# Predictions of a model fitted to DFT for possibly hypothetical materials (not first-principles results)

compound, space group, system, theory, remark, (0/1-) thermodynamic transition level above the valence band edge [eV]
double perovskite TiMgLa₂O₆, -, nitrogen substituting for oxygen, ML-DFT-HSE06, further charges may be stable, 1.80
Mo₂Sr₅N₇, "P-1, #2", carbon substituting for nitrogen, ML-DFT-HSE06, further charges may be stable, 0.91
CoSnNbO6, P-31m, O vacancy, ML-DFT-HSE06, further charges may be stable, 2.83
TiPbO₃, "I4/m, #87", gallium substituting for titanium, ML-DFT-HSE06, further charges may be stable, 0.57
BiMo₂YO₉, "C2/c, #15", nitrogen substituting for oxygen, ML-r2SCAN with HSE06 band edges, further charges may be stable, 1.45
WMg₃N₄, "Pmn2₁, #31", nitrogen interstitial, ML-r2SCAN with HSE06 band edges, further charges may be stable, 2.76
Al₂Mg₄LiNaSe₈, "I-42m, #121", vacant selenium site, ML-DD-RSH-CAM, further charges may be stable, 4.33
Be5Te3Se2, I-4m2, F on Se's site, ML-r2SCAN with HSE06 band edges, further charges may be stable, 2.13
Rh₂SiSe₅, "Pnnm, #58", vacant selenium site, ML-r2SCAN with HSE06 band edges, further charges may be stable, 0.71
Ta₄Ba₅O₁₅, "P-3m1, #164", tungsten substituting for tantalum, ML-r2SCAN with HSE06 band edges, further charges may be stable, 4.24
BeMoN2, P63/mmc, N on Mo's site, ML-r2SCAN with HSE06 band edges, further charges may be stable, 0.50
Hf2RuPtAl2, I-42d, Ga on Al's site, ML-r2SCAN with HSE06 band edges, further charges may be stable, 1.28
TiHf₇O₁₆, "P1, #1", aluminum substituting for titanium, ML-DFT-HSE06, further charges may be stable, 0.97
SrNaGe₄N₆, "I-42d, #122", vacant germanium site, ML-r2SCAN with HSE06 band edges, further charges may be stable, 1.53
AgGeSbSe₃, "Cc, #9", vacant selenium site, ML-DFT-HSE06, further charges may be stable, 0.85
beta-Lu₂Si₂O₇, -, magnesium substituting for lutetium, ML-DD-RSH-CAM, further charges may be stable, 2.40
Li₂GeO₃, "Cmc2₁, #36", chlorine substituting for oxygen, ML-r2SCAN with HSE06 band edges, further charges may be stable, 4.28
LiPbPaS4, Imma, Co on Pb's site, ML-DFT-HSE06, further charges may be stable, 1.49
RaSi4O9, P-6c2, Si vacancy, ML-DFT-HSE06, further charges may be stable, 2.16
ZrCaO₃, "Pnma, #62", lithium substituting for calcium, ML-r2SCAN with HSE06 band edges, further charges may be stable, 0.98
KSbSe₂, "Pbca, #61", vanadium substituting for antimony, ML-DD-RSH-CAM, further charges may be stable, 1.03
PtHo₂BaO₅, "Pnma, #62", lanthanum substituting for platinum, ML-r2SCAN with HSE06 band edges, further charges may be stable; 4f levels left out, 2.76
TaLiF₆, "R-3, #148", oxygen substituting for fluorine, ML-DD-RSH-CAM, further charges may be stable, 7.90
YMgAlSe4, Imma, V on Mg's site, ML-DD-RSH-CAM, further charges may be stable, 2.05